Rough figures, taken from calculations and perturbed at random

formula  case  theory  remark  result
polar orthorhombic HfO2  nearest-neighbour configuration of Mg substituting for Hf and La at a site normally held by Hf  approximate HSE06  the host may rearrange around Mg_Hf(+1)  binding energy (positive if they attract) (La_Hf(-1) + Mg_Hf(+1) → La_Hf–Mg_Hf(0)) 1.46 eV
wurtzite GaN  B_Ga-Ga_i pair  approximate HSE06  the host may rearrange around B_Ga–Ga_i(-1)  equilibrium binding energy at the conduction band's bottom 3.88 eV